Within ML-r²SCAN, ScBiSeO6 (P312) is found to have a mh* (ab plane) of 0.78 mₑ.

Na2Zn(CO3)2 (R-3) was studied in ML-r²SCAN, where its mh* (ab plane) equals 3.10 mₑ.

Within ML-r²SCAN, Ca5V3O12F (P63/m) is found to have a mh* (ab plane) of 15.6 mₑ.

BaVAsO6 (P312) was studied in ML-r²SCAN, where its mh* (ab plane) equals 2.56 mₑ.

Within ML-r2SCAN+rVV10, Ba3SrS4 (P4/mmm) is found to have a mh* (ab plane) of 0.83 mₑ.

C7H8WO7 (P3221) was studied in ML-r2SCAN+rVV10, where its mh* (ab plane) equals 12.6 mₑ.

Cs3Ac(AsO4)2 (P-3m1) was studied in ML-r²SCAN, where its mh* (ab plane) equals 9.0 mₑ.

HfVBr6 (P-31c) was studied in ML-r2SCAN+U+rVV10, where its mh* (ab plane) equals 28.2 mₑ.

Ba3In(BTe3)3 (R-3) was studied in ML-r²SCAN, where its mh* (ab plane) equals 1.07 mₑ.

MgGa2Te4 (P4122) was studied in ML-r²SCAN, where its mh* (ab plane) equals 0.61 mₑ.

Rh2(SeO4)3 (R-3) was studied in ML-r²SCAN, where its mh* (ab plane) equals 15.0 mₑ.

BiCu3Te3 (R-3) was studied in ML-r²SCAN, where its mh* (ab plane) equals 0.51 mₑ.

Within ML-r2SCAN+rVV10, Cs5NaPoO2 (P4/mmm) is found to have a mh* (ab plane) of 1.90 mₑ.

Within ML-r2SCAN+U+rVV10, Rb3Fe2Br9 (P63/mmc) is found to have a mh* (ab plane) of 1.63 mₑ.

Within ML-r2SCAN+rVV10, NpOBr4 (I4/m) is found to have a mh* (ab plane) of 3.8 mₑ.

Bi2Mo3O12 (P-4) was studied in ML-r2SCAN+rVV10, where its mh* (ab plane) equals 2.57 mₑ.